Please note that all values here are machine-learned estimates of the indicated method's results, not actual calculations or measurements. Some random noise has been added.

This section concerns one lithium atom in an interstitial position at the SiGe(100) face beneath a layer of Tl (hcp) (remark: an idealized interface), whose best-site segregation energy (interface minus semiconductor interior) in ML-predicted DFT (r2SCAN) is -0.9 eV.
ML-predicted hybrid DFT (HSE06) binding energy Eb (positive = bound) for neutral defects for ruthenium in an interstitial position next to a tellurium vacancy in cubic zinc telluride: about 1.0 eV.
Entry for the Nb(i)-La(Ge) complex in diamond-cubic germanium: ML-predicted hybrid DFT (HSE06) binding energy (positive if they attract) (between neutral defects) = about 2.2 eV.
If ML-predicted r2SCAN+rVV10 is used for CuAu(101)/WO2(100) with 1/4 ML of oxygen between film and substrate (remark: this method has passed no lab check, and failed one on pairs that react), the resulting relaxed separation work is 0.8 J/m².
The pair binding energy for neutral defects (isolated defects minus complex) obtained with ML-predicted hybrid DFT (HSE06) for interstitial Na neighboring substitutional Bi on the Sb site in zincblende GaSb is 0.4 eV.
In the ML-predicted hybrid DFT (HSE06) description of the niobium-palladium pair (Nb$_{i}$–Pd$_{i}$) in Si, the binding energy E$_b$ for neutral defects (energy released on pairing) is 0.87 eV.
The binding energy of the complex (neutral pair from neutral constituents, energy cost of separating the pair) that ML-predicted hybrid DFT (HSE06) assigns to Fe on Si's site next to interstitial Ni in diamond cubic Si (Fd-3m) is 1.7 eV.
The ML-predicted DFT (r2SCAN) functional places the separation energy per unit area (after relaxation, impurity kept on the side that minimizes the energy) for Be(0001) deposited over an amount of fluorine equivalent to 0.44 ML on NiSi2(110) (remark: not checked against measurements) at about 0.73 J/m².
The predicted segregation energy for an interface between La and Ge(110) containing interstitial cobalt (remark: an idealized interface), using ML-predicted DFT (r2SCAN), is -2.4 eV.
Entry for In(101)/BaWO4(001) with aluminum at a coverage of 2/3 ML between film and substrate (remark: not checked against measurements): ML-predicted DFT (r2SCAN) film-substrate work of separation (including relaxation, with the impurity remaining on the surface where it is more stable) = about 0.74 J/m².
